AsMn6O12 in #148 by ML-r2SCAN => plasma frequency 1.03 eV
Sr2CuVO4 in Cc, (11-2) surface by ML-r2SCAN => surface energy 0.83 J/m²
CuCrTiS4 in P2 by ML-r2SCAN (remark: without LO-TO splitting) => highest zone-center phonon 391 cm⁻¹
CsRbSbBr5 in P1, (011) surface, from the bulk band edges by ML-HSE06 => ionization energy 6.41 eV
AsIn2PdS2 in #119 by ML-r2SCAN (remark: without LO-TO splitting) => highest zone-center phonon 290 cm⁻¹
FSb3Se2 in #12 by ML-HSE06 => predicted band gap 0.00 eV
87HfO2–6.8Ta2O5–6.2Nb2O5 glass (mol%) by ML-r2SCAN (remark: a learned potential made the glass) => static dielectric constant 19.7
OsZn in #221, (110) facet by ML-r2SCAN => work function 4.93 eV
Mg2Nb2O7 in #2 by ML-r2SCAN => hole mass 5.8 m_e
As22Ga4Ge6Se68 glass by ML-r2SCAN+D3 (remark: a learned potential made the glass) => formation energy -0.09 eV/atom
Se-doped Cu at 850 K by ML-r2SCAN => free energy of segregation to grain boundaries -0.78 eV
Co5Fe6Zn in #65, (132) facet by ML-r2SCAN => work function 4.84 eV
GaSnSr4 in #2 by ML-r2SCAN => formation energy -0.49 eV per atom
double-layer black Te by ML-r2SCAN+rVV10 (remark: this method failed a lab check) => work of separation 0.352 J/m²
KAgS2O7 in P-1 by ML-r2SCAN => bulk modulus 28.2 GPa
AuNSc2Zr in #99 by ML-r2SCAN => bulk modulus 136 GPa
Hf2N3Rb in #164, (0001) facet by ML-r2SCAN => ionization energy 1.21 eV
As15Si11Se74 glass by ML-r2SCAN+D3 (remark: a learned potential made the glass) => formation energy -0.11 eV/atom
Ru-doped Al at 550 K by ML-r2SCAN => free energy of segregation to grain boundaries -0.48 eV
As35Ge29Bi36 glass by ML-r2SCAN+rVV10 (remark: a learned potential made the glass) => density 6.46 g/cm³
Ba4In2Mg in #166 by ML-r2SCAN => bulk modulus 17.3 GPa
cubic FeS2(100) on a tetragonal InGaSb2(112) [zincblende (110)] substrate by ML-r2SCAN+rVV10 with HSE06 band edges => valence offset (film less substrate) -1.52 eV
LaGaO3/NaNbxSb1−xO3 (x = 0.75) heterojunction on a (001) LaGaO3 substrate by an ML model of a dielectric-dependent hybrid+SOC (remark: this method failed a lab check) => hole barrier from the first layer into the second 0.16 eV
Sr0.5Pb0.5SnO3/PbTiO3 on Ba0.5Sr0.5HfO3(001) by an ML model of a dielectric-dependent hybrid+SOC (remark: this method failed a lab check) => hole barrier from the first layer into the second -0.66 eV